# Approximate values from a learned model for real and hypothetical materials (not simulated directly)

ML-HSE06+D3 run on Bi4GeO7 (space group P-3m1) finished: predicted band gap = 1.64 eV
ML-hybrid DFT (HSE06) run on calcium thorium selenide CaThSe3 (space group Pnma, No. 62) finished: predicted band gap = 2.00 eV
ML-hybrid DFT (HSE06) run on Al10Zn3Ag6As2O26 (space group P43212) finished: predicted band gap = 3.06 eV
ML-hybrid DFT (HSE06) run on HgIn2Te3Se (space group P3m1) finished: predicted band gap = 0.48 eV
ML-hybrid DFT (HSE06) run on yttrium bismuth fluoride Y2BiF11 (space group Ibam, No. 72) finished: predicted band gap = 3.57 eV
ML-hybrid DFT (HSE06) run on cesium tetrafluoroantimonate (space group C2/m, No. 12) finished: predicted band gap = 5.73 eV
ML-hybrid DFT (HSE06) run on Ca4AlGeO8 (space group R3, No. 146) finished: predicted band gap = 2.13 eV
ML-DD-r2SCANH with spin-orbit coupling run on GeSiBr (space group P63/mmc, No. 194) finished: predicted band gap = 1.61 eV
ML-hybrid DFT (HSE06) run on Na7Cd3IrCl3O8 (space group P21/c, No. 14) finished: predicted band gap = 1.78 eV
ML-hybrid DFT (HSE06) run on cadmium ruthenium tantalum oxide Cd2RuTaO6 (space group Fm-3m, No. 225) finished: predicted band gap = 0.89 eV
ML-hybrid DFT (HSE06) run on intermetallic Ca2Au4MoBi3 (space group P-4m2, No. 115) finished: predicted band gap = 0.00 eV
ML-hybrid DFT (HSE06) run on Mg3(AsO4)2 (space group R3) finished: predicted band gap = 5.52 eV